A fitted model's guesses:

| Formula | Symmetry | System | Theory | Remark | ε(0/−) − Ev [eV] |
|---|---|---|---|---|---|
| V₂O₃(SeO₄)₂ | C2/c | Si_V center | ML-DD-RSH-CAM | further charges may be stable | 4.36 |
| Ag₂CdSiTeSe₃ | Cm | Va_Ag center | ML-r²SCAN+rVV10 with HSE06 band edges | further charges may be stable | 0.06 |
| Al₂O₃ | R3̄c | Sc_Al center | ML-PBE0 | further charges may be stable | 7.57 |
| Ba4In2Te2Se5 | P4/mbm | Zn on In's site | ML-r²SCAN+rVV10 with HSE06 band edges | further charges may be stable | 0.41 |
| PrAlO3 | R-3c | Pr on Al's site | ML-r²SCAN with HSE06 band edges | further charges may be stable; 4f levels left out | 5.59 |
| TlPt₂S₃ | P3̄m1 | As_S center | ML-r²SCAN with HSE06 band edges | further charges may be stable | 0.43 |
| Na₃AlAs₂ | Ibam | Va_As center | ML-r²SCAN with HSE06 band edges | further charges may be stable | 1.55 |
| Al₇GaN₈ | Cm | Va_N center | ML-hybrid DFT (HSE06) | further charges may be stable | 4.55 |